Estimates, from a fitted model

For each compound: ML-estimated shear modulus [GPa]; ML-estimated thermal conductivity [W/mK]; ML-estimated bulk modulus B [GPa]; ML-estimated highest phonon frequency [meV]
Sm0.98Ca0.02: 18.7, 7.2, 36.7, 15.5
Ge9Sn2 [P2_1/c, No. 14]: 41.4, 6.8, 69, 35.2
AlNdSe3: 28.5, 0.9, 63, 43.5
KRb3Co3IO9: 18.5, 1.6, 43.4, 91.6
LiYbSmF7: 37.2, 2.0, 73, 73.0
ScGe3 [Pm-3m]: 44.0, 32, 83, 30.2
FeCs2F5: 11.9, 1.4, 23.4, 69.2
In0.95Ga0.05Sb: 22.3, 7.2, 47.2, 24.0
BiLaTe3: 20.8, 0.80, 40.0, 17.9
Ca0.0729Mg0.069Mn0.0081Al1.9Fe2.925Si3O12: 94, 4.3, 178, 125
B6Au: 124, 37, 198, 137
TbBaP2: 34.7, 1.9, 58, 39.6
NiAl2Y: 58, 27, 94, 44.8
selenium(VI) fluoride: 4.27, 1.5, 6.9, 104
YbPdFe2: 40.2, 18, 109, 29.7
Al0.7Pt3.3: 78, 26, 259, 33.1